Source of all values: a machine-learned model estimating the named method's output, not calculations or measurements. Some random noise has been added.

Estimated HSE06 predicts the pair dissociation energy (energy needed to split the neutral pair into isolated neutral defects) for one Ni atom in place of a host Ge atom in the first coordination shell of the Bi_Ge substitutional defect in germanium to be 1.5 eV.
Question: For As on the Si sublattice and substitutional Ca on neighbouring sites in silicon (remark: all defects neutral), what is the binding energy in estimated HSE06? Answer: 2.14 eV.
Estimated HSE06 puts the neutral-pair binding energy for Mn on the Ge sublattice adjacent to one Ta atom in place of a host Si atom in SiGe at 2.48 eV.
Note on the nearest-neighbour pair of a single Pd atom replacing Si and the Sc-on-Ge substitution in SiGe, ordered as zinc blende (the real alloy is random): binding energy (neutral pair relative to its separate neutral parts, positive if bound) with estimated HSE06 is 1.9 eV.
Method: estimated HSE06; property: interstitial detachment energy (cost of moving the added interstitial far from the cluster, all species neutral); structure: Nb at an interstitial site trapped by the vacancy-dopant cluster B4V in Ge (Fd-3m); value: about 4.5 eV.
In the case of the defect in Si (Fd-3m) made by adding a single Cr interstitial to a vacant site bordered by three Zn in substitutional positions, the trapping energy (energy released when the neutral cluster binds one more neutral interstitial) from estimated HSE06 is 2.0 eV.
The entry for a pair of adjacent defects in SiGe (F-43m) comprising a single Al interstitial and a single N atom replacing Ge records the estimated HSE06 neutral-pair binding energy (positive when the pair is more stable than its separate neutral parts) as 3.6 eV.
Entry for Ga at a site normally held by Ge next to one Br atom in place of a host Ge atom in Ge (Fd-3m): estimated HSE06 neutral-state binding energy = 1.2 eV.
Going by estimated HSE06, the binding energy (cost of moving the two defects far apart, all species neutral) for a pair of adjacent defects in Ge comprising S on a host lattice site and Cr at a site normally held by Ge should be 2.1 eV.
With the estimated HSE06 functional, the pair dissociation energy (energy needed to split the neutral pair into isolated neutral defects) for substitutional Cu on the Si site adjacent to the Si monovacancy in SiGe works out to 1.18 eV.
The entry for Co at an interstitial site attached to a vacancy whose nearest neighbours include two S in Ge records the estimated HSE06 neutral-interstitial binding energy as 2.5 eV.
Based on estimated HSE06, the stepwise interstitial binding energy for a single vanadium interstitial trapped by a vacancy decorated with one Si on adjacent substitutional sites in Ge (remark: all defects neutral) is estimated at 3.90 eV.
Entry for germanium containing the Ti interstitial and a single Ba atom replacing Ge as nearest neighbours: estimated HSE06 pair dissociation energy (energy needed to split the neutral pair into isolated neutral defects) = 2.23 eV.
If estimated HSE06 is used for the C-on-Ge substitution as a nearest neighbour of interstitial Pd in Ge (Fd-3m), the resulting binding energy (drop in energy from two distant neutral defects to one neutral pair) is 0.14 eV.
